Within ML-r2SCAN+rVV10, PrSnAu(111) surface (space group Cmcm) is found to have a surface energy of 1.10 J/m2.